Machine-learning estimates, not calculations

When Rh(001) on HfC(001) (rock salt structure) is calculated with ML-predicted r2SCAN+rVV10 (remark: this method has passed no lab check, and failed one on pairs that react), the work of separation W_sep is 3.87 J m-2.

We ran ML-predicted r2SCAN+rVV10 on a Cu₃Al(100)/TiO₂(100) (P4₂/mnm) stack (remark: this method failed a lab check: work of separation) and found that its work of separation W_sep is 0.94 J m-2.

When a Ru(101̄1)/LaNi₂(111) stack is calculated with ML-predicted r2SCAN+rVV10, the work of separation W_sep is 3.57 J m-2.

When a SmSI(0001)/MgCN₂(011̄2) stack is calculated with ML-predicted r2SCAN+rVV10, the work of separation W_sep is 0.23 J m-2.

We ran ML-predicted r2SCAN+rVV10 on a Fe₃Al(110)/Cu₃TaSe₄(110) stack (remark: this method failed a lab check: work of separation) and found that its work of separation W_sep is 1.43 J m-2.

We ran ML-predicted r2SCAN+rVV10 on a SrSb₂O₆(101̄1)/KCl(110) stack and found that its work of separation W_sep is 0.45 J m-2.

We ran ML-predicted r2SCAN+rVV10 on a TiTc(100)/InAs(100) stack (remark: this method failed a lab check: work of separation) and found that its work of separation W_sep is 3.62 J m-2.

When a ScSb(100)/YGa₂(0001) stack is calculated with ML-predicted r2SCAN+rVV10, the work of separation W_sep is 1.81 J m-2.